Estimated by a model fitted to DFT

Si2N2O (Cmc21), N on O's site next to Zn on Si's site | estimated HSE06 (remark: shallow levels aren't counted) | (1+/2+) level relative to the valence band maximum: 0.5 eV
ZrO2 (P21/c), Nb diffusing interstitially, monoclinic, q=+5 | ML-r2SCAN | migration barrier: 2.23 eV
InGaZnO4 (P2/m), F_O–Ta_Zn, long-range-ordered alloy | ML-estimated HSE06 | Eb for F_O (q = +1) + Ta_Zn (q = +2) -> (F_O-Ta_Zn) (q = +3) (positive means attraction): -0.7 eV
beta-Si3N4, B_Si–Si_i | ML-HSE06 (remark: shallow levels aren't counted) | (0/1+) level relative to the valence band maximum: 3.85 eV
GaN, K–vacancy pair moving on the Ga sublattice, q=-5 | surrogate HSE06 | migration barrier: 2.48 eV
4H-SiC, V_C–Li_i | ML-predicted HSE06 (remark: shallow levels aren't counted) | (1-/0) level relative to the valence band maximum: 2.14 eV
ZnTe, Fe_Zn–Sn_Zn | estimated HSE06 (remark: shallow levels aren't counted) | (0/2+) level relative to the valence band maximum: 0.96 eV
monoclinic HfO2 (P21/c), Cu on Hf's site next to In on Hf's site | estimated HSE06 | Eb for Cu_Hf (q = -1) + In_Hf (q = -1) -> (Cu_Hf-In_Hf) (q = -2) (positive means attraction): 0.18 eV
AlN, Cl_N–Si_Al | surrogate HSE06 (remark: shallow levels aren't counted) | (1-/0) level relative to the valence band maximum: 5.44 eV
GaAs, Al_Ga–P_As | ML-predicted HSE06 | Eb for Al_Ga (q = 0) + P_As (q = 0) -> (Al_Ga-P_As) (q = 0) (positive means attraction): 0.04 eV
zinc-blende Si0.5Ge0.5, Sn_Ge–Li_i, long-range-ordered alloy | ML-HSE06 | Eb for Sn_Ge (q = 0) + Li_i (q = +1) -> (Sn_Ge-Li_i) (q = +1) (positive means attraction): 0.09 eV
bixbyite Y2O3, Ge_Y–Ni_i | estimated HSE06 | Eb for Ge_Y (q = +1) + Ni_i (q = +2) -> (Ge_Y-Ni_i) (q = +3) (positive means attraction): 0.3 eV
ZnSe (F-43m), Cr migration by the interstitial mechanism, zinc-blende, charge +2 | ML-predicted r2SCAN | migration barrier: 0.68 eV
α-Al2O3 (R-3c), La_Al–Nb_Al | surrogate HSE06 | Eb for neutral pair from neutral constituents (positive means attraction): 0.35 eV
Ge, Se–vacancy pair moving on the Ge sublattice, q=-2 | estimated r2SCAN | migration barrier: 1.36 eV
alpha-quartz SiO2, Ga_O–K_i | surrogate HSE06 | Eb for Ga_O (q = -1) + K_i (q = -1) -> (Ga_O-K_i) (q = -2) (positive means attraction): 0.61 eV
SnO (P4/nmm), Ge migration by the interstitial mechanism, tetragonal, charge +4 | estimated r2SCAN | migration barrier: 1.21 eV
ordered Hf0.5Zr0.5O2 (Pc), Be_Zr–Ga_Hf, long-range-ordered alloy | surrogate HSE06 | Eb for Be_Zr (q = -2) + Ga_Hf (q = -3) -> (Be_Zr-Ga_Hf) (q = -5) (positive means attraction): -0.3 eV
β-Ga2O3, V_Ga–Cr_i | ML-predicted HSE06 | Eb for V_Ga (q = -1) + Cr_i (q = +3) -> (V_Ga-Cr_i) (q = +2) (positive means attraction): 4.19 eV
InP, Ni_In–O_P | surrogate HSE06 | Eb for Fermi energy at mid-gap (positive means attraction): 0.81 eV
alpha-CaF2, P_Ca–Y_Ca | ML-HSE06 | Eb for P_Ca (q = -1) + Y_Ca (q = +1) -> (P_Ca-Y_Ca) (q = 0) (positive means attraction): 0.71 eV
GaP, Zr diffusing interstitially, q=+4 | ML-predicted r2SCAN | migration barrier: 2.28 eV
bixbyite In2O3, B_In–Ca_In | surrogate HSE06 | Eb for B_In (q = +1) + Ca_In (q = 0) -> (B_In-Ca_In) (q = +1) (positive means attraction): 0.86 eV
ZnO, N_O–F_i | ML-predicted HSE06 (remark: shallow levels aren't counted) | (1-/0) level relative to the valence band maximum: 1.38 eV